At the ML-r²SCAN+U level, K₃Zn₂NiF₉ in P3̄m1, No. 164 shows a hole eff. mass of 2.43 m₀.
According to ML-r²SCAN+rVV10, a Cd (0001) coating on rutile-structured RuO₂ (101) (remark: this method failed a lab check) has an interface separation energy of 1.25 J m⁻².
According to ML-r²SCAN+U, Na₆Cu₂O₅F₃ in C2/m, No. 12 has a heat of formation of -1.75 eV atom⁻¹.
At the ML-r²SCAN+rVV10 level, FrRb₄GaSn₂Te₉ in Pca2₁, No. 29 shows an effective mass of electrons of 0.85 m₀.
At the ML-r²SCAN level, non-crystalline lanthanum silicon oxynitride (Si/(La+Si) = 0.41, N/(N+O) = 0.27) (remark: a learned potential made the glass) shows a form. energy of -2.86 eV atom⁻¹.
According to ML-r²SCAN, Be and Si on each other's sites in BeSiSbP in Cc (charge: 0) has an energy cost of swapping two nearby atoms of 0.86 eV.
According to ML-r²SCAN, LaScGe₂O₇ in P2₁/c, No. 14 has a bulk modulus of 117 GPa.
At the ML-r²SCAN level, C₆H₅AlO₆P₂ in P2₁/c, No. 14 shows an effective mass of electrons of 6.0 m₀.